| Compound | Space group | System | Functional | Remark | Result |
|---|---|---|---|---|---|
| trigonal Ta3Fe2Sn3Pd12 | P3m1, trigonal | - | ML-r²SCAN | - | bulk modulus 173 GPa |
| B2Te3 | Cc | - | ML-r²SCAN | - | bulk modulus 46.7 GPa |
| Pt6Cu5Ge | Cmmm | - | ML-r²SCAN | - | Drude plasma frequency 5.94 eV |
| Sb (0001) bonded to Hf-ended SrHfO3 (101) (orthorhombic perovskite type) | - | - | ML-r²SCAN+rVV10 | this method failed a lab check | work of interfacial separation per unit area 0.44 J m-2 |
| Al3Sc (111) bonded to HfO2 (001) (baddeleyite structure) | - | - | ML-r²SCAN+rVV10 | this method failed a lab check | work of interfacial separation per unit area 1.46 J m-2 |
| Si0.75Ge0.25/Si0.8125Ge0.1875 on Si0.75Ge0.25(001) | - | - | ML-HSE06 + spin-orbit coupling | this method failed a lab check | CBO (Si0.8125Ge0.1875 − Si0.75Ge0.25) -0.05 eV |
| hexagonal SrCa2Y6O12 | P-6, hexagonal | neutral O vacancy, under oxygen-rich conditions | ML-r²SCAN | - | formation energy 6.51 eV |
| orthorhombic AlTaO4 (001) covered by cubic NdSe (100) | - | - | ML-r²SCAN+rVV10 with HSE06 band edges | this method failed a lab check; 4f levels left out | n-SBH 0.33 eV |